ML-r2SCAN+rVV10 and r2SCAN gives SbTe$_2$ (C2) a largest longitudinal d of 75.6 pC/N.

ML-r²SCAN gives Y4Cu2TeAs4SO11 (Cm) a largest longitudinal d of 10.0 pC/N.

ML-r²SCAN gives Sc$_3$MgGaS$_7$ (P6$_3$) a largest longitudinal d of 6.5 pC/N.

ML-r²SCAN gives copper(II) gallate (R3m) a largest longitudinal d of 1.8 pC/N.

ML-r2SCAN and HSE06 gives Sc3FeAlS7 (P63) a largest longitudinal d of 9.3 pC/N.

ML-r2SCAN+rVV10 and r2SCAN predicts that LaMgAgAs$_2$ (P3m1) has a largest longitudinal d of 6.8 pC/N.

ML-r²SCAN predicts that Gd$_3$Tl$_4$CrGe$_4$S$_{12}$ (C2) has a largest longitudinal d of 9.8 pC/N.

ML-r2SCAN+rVV10 and r2SCAN predicts that germanous oxide (Pmn2$_1$) has a largest longitudinal d of 7.5 pC/N.

ML-r²SCAN predicts that Sr3Ge6O9N4 (P3) has a largest longitudinal d of 4.2 pC/N.

ML-r²SCAN gives Y$_9$Cu$_3$Sn$_3$Se$_7$O$_{14}$ (Cc) a largest longitudinal d of 8.8 pC/N.

ML-r²SCAN gives Rb$_5$AgP$_2$ (P2$_1$3) a largest longitudinal d of 4.3 pC/N.

ML-r²SCAN predicts that Ba$_4$Sr$_{12}$Si$_7$Ge (C2) has a largest longitudinal d of 5.5 pC/N.